CaCd2As2 (0001) on top of Cs2S3 (110) / ML-r2SCAN+rVV10 with HSE06 band edges / conduction-band offset (CaCd2As2 minus Cs2S3): -0.54 eV
Fm-3m KF(100) on I4/mmm Sr3Ti2O7(001), fit 2 / ML-r2SCAN+rVV10 with HSE06 band edges / conduction-band offset (KF minus Sr3Ti2O7): 1.14 eV
Ca2Si (001) on top of HfS2 (0001) / ML-r2SCAN+rVV10 with HSE06 band edges / conduction-band offset (Ca2Si minus HfS2): 0.38 eV
CaMg2N2 (0001) on top of InN (10-10) / ML-r2SCAN+rVV10 with HSE06 band edges / conduction-band offset (CaMg2N2 minus InN): 3.09 eV